Estimates from a network trained on simulations for materials that may not exist (not calculations)

[ML-r2SCAN+rVV10] MnPt(101)/TiS2(0001) (remark: this method failed a lab check): work of separation per unit area = 1.34 J/m^2
[an ML model of a dielectric-dependent hybrid + spin-orbit coupling] SrSnO3/CaSnO3 on AgNbO3(001) (remark: this method failed a lab check): hole barrier from SrSnO3 into CaSnO3 = 0.04 eV
[ML-r2SCAN+rVV10] Pb(001) deposited on TaN-terminated ε-Fe2N-structured Ta2N(11−21) (remark: this method failed a lab check): interface separation energy = 1.84 J/m^2
[ML-DFT (r2SCAN)] Zn12SnSi3 (space group Pmmm): G = 22.2 GPa
[ML-r2SCAN+rVV10] LuAgTe2 (space group I41/amd), (101) surface: ionization potential (IP) = 5.02 eV
[ML-r2SCAN with HSE06 band edges] strontium gallate (space group P21/c, monoclinic), F on the O site (F_O) (remark: further charges may be stable): donor level (0/+1) above E_v = 4.02 eV
[ML-DFT (r2SCAN)] V4FeNi5 (space group P4/mmm), neutral Fe vacancy, Fe-rich: defect formation enthalpy ΔH_f = 1.72 eV
[ML-DFT (r2SCAN)] interface between crystalline NbAlC2 and amorphous HfO2, with 4.5 interfacial O atoms per nm² (remark: a learned potential made the glass): unrelaxed work of separation = 3.58 J/m^2